Neural-network predictions for known or invented materials (not first-principles results).

CrCo2Mg intermetallic (P4/mmm) was studied in ML-r²SCAN, where its resistivity–mean free path product along the worst axis equals 35.0 ×10⁻¹⁶ Ω m². Hf5YRu4 (P4/mmm) was studied in ML-r²SCAN, where its resistivity–mean free path product along the worst axis equals 50 ×10⁻¹⁶ Ω m². Co4Al intermetallic (I4/m) was studied in ML-r²SCAN, where its resistivity–mean free path product along the worst axis equals 9.2 ×10⁻¹⁶ Ω m². AlF2Sn3Zn4 (P-4m2) was studied in ML-r²SCAN, where its resistivity–mean free path product along the worst axis equals 148 ×10⁻¹⁶ Ω m².